Surrogate-model predictions for known or invented materials.

Calculations on Au$_3$NiGa$_6$Al$_5$La$_3$ (No. 6) with ML-r²SCAN yield an average phonon frequency of 157 1/cm.
Calculations on InZr2SiN5 (Pbcn) with ML-r²SCAN yield an average phonon frequency of 416 1/cm.
With ML-r²SCAN, we obtain for TiLa$_2$Si$_2$O$_9$ (No. 15) an average phonon frequency of 424 1/cm.
Calculations on AlNa$_2$BO$_4$ (No. 82) with ML-r²SCAN yield an average phonon frequency of 474 1/cm.
Calculations on C12H24BrNaO6 (R-3) with ML-r2SCAN+rVV10 yield an average phonon frequency of 1122 1/cm.
Calculations on HfNa$_4$Se$_4$ (No. 121) with ML-r2SCAN+rVV10 yield an average phonon frequency of 136 1/cm.
Calculations on AlLi$_2$BO$_4$ (No. 84) with ML-r²SCAN yield an average phonon frequency of 537 1/cm.
Calculations on Ni$_4$HoN$_2$ (No. 136) with ML-r²SCAN yield an average phonon frequency of 278 1/cm.
Calculations on ScMgLaSe$_4$ (No. 74) with ML-r2SCAN+rVV10 yield an average phonon frequency of 149 1/cm.
With ML-r²SCAN, we obtain for Al4In2Ge5Pt3 (P-31m) an average phonon frequency of 167 1/cm.
With ML-r²SCAN, we obtain for Sc$_2$C$_3$N$_6$ (No. 167) an average phonon frequency of 605 1/cm.
Calculations on Pt(C$_2$H$_8$N$_2$)(C$_2$O$_4$) (No. 12) with ML-r2SCAN+rVV10 yield an average phonon frequency of 1122 1/cm.
Calculations on LaInGa6N8 (P-6) with ML-r²SCAN yield an average phonon frequency of 374 1/cm.
Calculations on SnSr (No. 63) with ML-r²SCAN yield an average phonon frequency of 96 1/cm.
Calculations on Cs$_3$Te$_2$As$_3$Ir$_3$O$_{24}$ (No. 10) with ML-r²SCAN yield an average phonon frequency of 382 1/cm.
Calculations on Ga5Se4 (P21/c) with ML-r²SCAN yield an average phonon frequency of 141 1/cm.